ML estimates:

Cs2CuH2(1 1 2) surface [I4/mmm] / ML-r2SCAN+rVV10 / WF: 1.77 eV
melt-quenched amorphous Ge–Al–Zr–O (16.8 at.% Ge, 14.3 at.% Al, 4.6 at.% Zr and 64.3 at.% O) / ML-r2SCAN+rVV10 (remark: a learned potential made the glass) / ΔEf: -2.51 eV/atom
silver indium selenide (AgInSe2) [Ibam] / ML-r2SCAN+rVV10 / estimated band gap: 0.31 eV
film of strontium telluride (100) on zinc germanium arsenide (101) / ML-r2SCAN+rVV10 with HSE06 band edges / valence-band edge of SrTe above that of ZnGeAs2: -0.48 eV